At the ML-r²SCAN level, MgGa2 in contact with InGaAs2(110) shows an interfacial energy of 0.4 J/m^2.